# Output of a DFT surrogate for known or invented materials

When the junction between indium arsenide and In$_{0.375}$Al$_{0.625}$As$_{0.5625}$P$_{0.4375}$, coherently strained to (001)-oriented Zn$_{0.625}$Cd$_{0.375}$Se is calculated with ML-HSE06 + SOC (remark: this method failed a lab check), the hole barrier from the first layer into the second is 0.67 eV.

We ran ML-r²SCAN with HSE06 band edges on F on S's site in Cu3AsS4 [I-42m] (in the growth that favours it most) (remark: further charges may be stable) and found that its formation energy with Fermi level in mid gap is 1.08 eV.

When Hf$_{0.59}$Sr$_{0.25}$Si$_{0.16}$O$_{1.75}$ glass is calculated with ML-r²SCAN+rVV10 (remark: a learned potential made the glass), the Young's modulus is 100 GPa.

We ran ML-r²SCAN+rVV10 with HSE06 band edges on Tm on Ba's site in Ba3SbN [P63/mmc] (in the growth that favours it most) (remark: further charges may be stable) and found that its formation energy with Fermi level in mid gap is 1.10 eV.

When Rb2CdGeSe3S [I-42m] is calculated with ML-r²SCAN+rVV10, the predicted band gap is 2.35 eV.

When HfAsN3 [Pmn21] is calculated with ML-r²SCAN, the predicted band gap is 1.59 eV.

When Cs$_2$K$_2$NbYC$_4$ [P4$_1$2$_1$2] is calculated with ML-r²SCAN, the bulk modulus is 24.5 GPa.

When a (010)-oriented surface of zinc germanium nitride (ZnGeN$_2$) [Pmc2$_1$] is calculated with an ML model of the study of adsorption in HSE06 (starting from r²SCAN's structures), the adsorption energy of CO by HSE06 is -0.47 eV.